Surrogate-model predictions

Formula; Method; W_sep [J m-2]
I-42m Cu2ZnGeS4(001) on Ibam SiSe2(010); estimated r²SCAN+rVV10; 0.25